Estimates for ideal, clean interfaces

Q: What does ML-predicted r²SCAN+rVV10 give for the tungsten dioxide (100) (tugarinovite type)/iridium(001) interface (remark: this method has passed no lab check, and failed one on pairs that react)?
A: The reversible work per unit area to separate the interface into two free surfaces is 2.47 J m-2.

Task: estimate the ML-predicted r²SCAN+rVV10 result for CuZn(110) on O-ended PdCoO2(0001) (delafossite structure) (remark: this method has passed no lab check, and failed one on pairs that react).
Answer: reversible work per unit area to separate the interface into two free surfaces 3 J m-2

Task: estimate the ML-predicted r²SCAN+rVV10 result for HoRh(110) [Pm-3m] with a ScRh3(110) [Pm-3m] overlayer.
Answer: work per unit area to separate the interface into two free surfaces 3.81 J m-2

Q: What does ML-predicted r²SCAN+rVV10 give for P63/mmc Sr(10-11) on I4/mcm Hf2Si(101)?
A: The work per unit area to separate the interface into two free surfaces is 1.51 J m-2.

Q: What does ML-predicted r²SCAN+rVV10 give for copper aluminum diselenide (101) [I-42d] with a niobium phosphide (103) [I4_1md] overlayer (remark: this method failed a lab check: work of separation)?
A: The work per unit area to separate the interface into two free surfaces is 0.96 J m-2.

Q: What does ML-predicted r²SCAN+rVV10 give for Sc3InN(100) [Pm-3m] with a niobium arsenide (001) [I4_1md] overlayer?
A: The work per unit area to separate the interface into two free surfaces is 2.63 J m-2.

Task: estimate the ML-predicted r²SCAN+rVV10 result for Pm-3m FeCo(110) on R-3 CaSnO3(01-12) (remark: this method failed a lab check: work of separation).
Answer: work per unit area to separate the interface into two free surfaces 1.72 J m-2

Task: estimate the ML-predicted r²SCAN+rVV10 result for AlInP2(112) [P-4m2] [zincblende (110)] with a CsHgF3(110) [Pm-3m] overlayer.
Answer: work per unit area to separate the interface into two free surfaces 1.71 J m-2

Q: What does ML-predicted r²SCAN+rVV10 give for strontium orthovanadate (0001) [R-3m] with a silicon disulfide (100) [Ibam] overlayer?
A: The work per unit area to separate the interface into two free surfaces is 0.2 J m-2.

Q: What does ML-predicted r²SCAN+rVV10 give for TaNi2(001) [I4/mmm] with a Hf3Te2(001) [I4/mmm] overlayer?
A: The work per unit area to separate the interface into two free surfaces is 1.38 J m-2.

Task: estimate the ML-predicted r²SCAN+rVV10 result for TiTc(110) [Pm-3m] with a lutetium(0001) [P6_3/mmc] overlayer.
Answer: work per unit area to separate the interface into two free surfaces 3.72 J m-2

Q: What does ML-predicted r²SCAN+rVV10 give for P4/nmm ZrSiSe(001) on I-42m Cu2HgGeS4(001) (remark: this method failed a lab check: work of separation)?
A: The work per unit area to separate the interface into two free surfaces is 0.31 J m-2.

Task: estimate the ML-predicted r²SCAN+rVV10 result for AlGaN2(100) [Pmc2_1] [wurtzite (11-20)] with an AlGaAs2(112) [P-4m2] [zincblende (110)] overlayer.
Answer: work per unit area to separate the interface into two free surfaces 1.28 J m-2

Q: What does ML-predicted r²SCAN+rVV10 give for gadolinium tantalate (001) [P2/c] with a praseodymium scandate (100) [Pnma] overlayer?
A: The work per unit area to separate the interface into two free surfaces is 1.91 J m-2.

Q: What does ML-predicted r²SCAN+rVV10 give for Hf5Te4(110) [I4/m] with a ruthenium dioxide (110) [P4_2/mnm] overlayer?
A: The work per unit area to separate the interface into two free surfaces is 2.45 J m-2.

Q: What does ML-predicted r²SCAN+rVV10 give for LaRu2(100) [Fd-3m] with a molybdenum diboride (10-14) [R-3m] overlayer?
A: The work per unit area to separate the interface into two free surfaces is 3.62 J m-2.

Task: estimate the ML-predicted r²SCAN+rVV10 result for cadmium cyanamide (11-20) [R-3m] with an AuZn(100) [Pm-3m] overlayer (remark: this method failed a lab check: work of separation).
Answer: work per unit area to separate the interface into two free surfaces 1.34 J m-2

Q: What does ML-predicted r²SCAN+rVV10 give for Ta3Al2C(110) [P4_132] with a molybdenum monocarbide (11-20) [P-6m2] overlayer?
A: The work per unit area to separate the interface into two free surfaces is 4.43 J m-2.

Q: What does ML-predicted r²SCAN+rVV10 give for I4/mmm Ba3In2O6(001) on R-3m NiCl2(0001)?
A: The work per unit area to separate the interface into two free surfaces is 0.34 J m-2.

Task: estimate the ML-predicted r²SCAN+rVV10 result for the dimolybdenum nitride (101) (anti-anatase type)/nickel(001) interface (remark: this method has passed no lab check, and failed one on pairs that react).
Answer: reversible work per unit area to separate the interface into two free surfaces 4.05 J m-2

Q: What does ML-predicted r²SCAN+rVV10 give for potassium arsenide (0001) [P6_3/mmc] with a barium nickelate (10-10) [P6_3/mmc] overlayer?
A: The work per unit area to separate the interface into two free surfaces is 1.04 J m-2.

Q: What does ML-predicted r²SCAN+rVV10 give for divanadium carbide (110) [Pbcn] with a cobalt aluminide (100) [Pm-3m] overlayer?
A: The work per unit area to separate the interface into two free surfaces is 5.97 J m-2.

Task: estimate the ML-predicted r²SCAN+rVV10 result for cobalt triantimonide (110) [Im-3] with a BaPd(111) [Cmcm] overlayer (remark: this method failed a lab check: work of separation).
Answer: work per unit area to separate the interface into two free surfaces 1.57 J m-2

Task: estimate the ML-predicted r²SCAN+rVV10 result for Fm-3m HoAs(100) on F-43m DyNiSb(100) (remark: this method failed a lab check: work of separation).
Answer: work per unit area to separate the interface into two free surfaces 1.57 J m-2

Q: What does ML-predicted r²SCAN+rVV10 give for Cu3Sn(100) [Pmmn] with a LuMg(111) [Pm-3m] overlayer?
A: The work per unit area to separate the interface into two free surfaces is 2.49 J m-2.

Q: What does ML-predicted r²SCAN+rVV10 give for YZn(111) [Pm-3m] with a Ti6O(0001) [P-31c] overlayer?
A: The work per unit area to separate the interface into two free surfaces is 3.16 J m-2.

Q: What does ML-predicted r²SCAN+rVV10 give for Fm-3m ThN(100) on I4/mmm TiAl3(112)?
A: The work per unit area to separate the interface into two free surfaces is 2.27 J m-2.

Q: What does ML-predicted r²SCAN+rVV10 give for the calcium tungstate (001) (scheelite type)/cobalt(0001) interface (remark: this method failed a lab check: a work of adhesion's change between two substrates)?
A: The reversible work per unit area to separate the interface into two free surfaces is 0.98 J m-2.

Task: estimate the ML-predicted r²SCAN+rVV10 result for Pnma NiGe(001) on P63mc ZnO(10-10) (remark: this method failed a lab check: work of separation).
Answer: work per unit area to separate the interface into two free surfaces 1.51 J m-2

Q: What does ML-predicted r²SCAN+rVV10 give for the strontium fluoride (110) (fluorite type)/copper(001) interface (remark: this method failed a lab check: a work of adhesion's change between two substrates)?
A: The reversible work per unit area to separate the interface into two free surfaces is 0.44 J m-2.

Q: What does ML-predicted r²SCAN+rVV10 give for Pm-3m LuPd(110) on P4/mmm TiAl(001)?
A: The work per unit area to separate the interface into two free surfaces is 3.38 J m-2.

Task: estimate the ML-predicted r²SCAN+rVV10 result for barium indate (100) [Ima2] with a tantalum nitride (100) [Fm-3m] overlayer (remark: this method failed a lab check: work of separation).
Answer: work per unit area to separate the interface into two free surfaces 2.6 J m-2